Estimates, from a fitted model

For each compound: ML-estimated thermal conductivity κ [W/mK]; ML-estimated bulk modulus K [GPa]; ML-estimated ΔH_f [eV per atom]
Sm2Hf2O7 (samarium hafnium oxide), 2.0 175 -3.84
Na4HgSb2 (sodium mercury antimonide), 1.2 20.4 -0.41
MgSc2Te4 (Pnma), 1.8 45.9 -1.30
NiIn2Te4 (nickel indium telluride), 1.4 28.8 -0.33
Ga8Se (gallium selenide), 22 55 -0.18
Co2Te3 (cobalt telluride), 6.2 69 -0.20
HfMnAs (hafnium manganese arsenide), 4.8 124 -0.79
MnTe4 (manganese telluride), 1.3 27.7 -0.26
europous bromide, 1.0 28.8 -2.38
Yb2C2O7 (C2/m), 4.2 112 -2.68
Cu3NbTe3.59Se0.41, 2.3 36.0 -0.37
Mg0.77Zn0.23O, 10 159 -2.81
TmPtP (thulium platinum phosphide), 14 142 -1.37
Se2MgGe, 2.0 45.4 -0.87
Ag3NbS3.46Se0.54, 0.64 28.5 -0.52
In0.798Ga0.042Te (indium gallium telluride), 0.66 26.3 -0.41
InSc3NiS7 (indium scandium nickel sulfide) (#67), 1.9 78 -1.55
Y5Ge2Cl3O10, 3.1 101 -3.19
HfPtAs (hafnium platinum arsenide), 4.6 173 -0.99
intermetallic Ga2Co, 35 128 -0.26
strontium zirconium selenide, 0.9 61 -1.84
TiInSe3 (titanium indium selenide), 1.0 38.3 -0.94
CsAs2Pd2, 11 31.3 -0.53
Na3AsSe4, 0.9 22.9 -0.81
Cs5Co2S5 (cesium cobalt sulfide), 0.75 19.3 -1.14
Tl9LaTe6, 0.45 29.4 -0.49
Te0.97Se0.03, 1.4 19.7 -0.02
RbBa2Cl5 (I4/mcm), 0.9 24.2 -2.77
Mn5Si0.51P0.49B2, 9 167 -0.42
Ge0.6Sn0.4, 9 63 0.02
Ga2GeO5, 6.3 135 -2.16
Na2GaAs (sodium gallium arsenide), 2.1 31.2 -0.46